Formula  Space group  Case  Functional  Remark  Result
InO7Sb4  P3  -  ML-r²SCAN+rVV10  -  reflectance (λ = 450 nm) 18.4 %
In3TaTi4  P4/mmm  -  ML-r2SCAN  -  L* value 77.8
C7O16Zr  Immm  -  ML-r2SCAN  -  sound velocity v_T (shear mode) 2.33 km s⁻¹
GaPdZr  P-62c  neutral point defect V_Pd, Pd-rich  ML-r2SCAN  -  change in net magnetic moment -0.01 Bohr magnetons
CaBr2 (calcium bromide)  P4_2/mnm  (100)-oriented surface, from the bulk band edges  ML-HSE06  -  CBM depth below vacuum 2.42 eV
Na(110) on Y2Si2O7(110) (thortveitite structure)  -  -  ML-r²SCAN+rVV10  this method failed a lab check  contact angle 8 deg
Mg3NbRh4  I4/mmm  -  ML-r2SCAN  -  reflectance (λ = 450 nm) 53.8 %
BaO3Zn2  Immm  -  ML-r2SCAN  -  vibrational contribution to the free energy at 600 K -102 meV per atom
Mo2NiO6  Fm-3m  -  ML-r²SCAN+U  -  maximum local magnetic moment 1.68 Bohr magnetons
Cd4Ce3Cl24Cs4V  C2  at 300 K  ML-r²SCAN+U+rVV10  -  heat-capacity-weighted anharmonic phonon linewidth as a percentage of frequency 5.88
Ba3InSi2  P4/mmm  -  ML-r2SCAN  -  density 4.49 g/cc
GaPSiSr2  P2_1/m  point defect Y_Sr  ML-r²SCAN+rVV10 with HSE06 band edges  further charges may be stable  (+/0) charge transition level below the CBM 0.02 eV